A fitted model's guesses for known or invented materials:

Crystal	Symmetry	Functional	Incompressibility [GPa]
Br9 Cl3 K1 Sb2 Tl5	P3, no. 143	ML-r²SCAN+rVV10	16.0
Y4Pd3BeO12	P-1	ML-r²SCAN+U	172
B3 O6 Ti1	P6_3cm, no. 185	ML-r2SCAN	35.5
Ga3 Rh5 Sc5 Zn3	C2/m, no. 12	ML-r2SCAN	124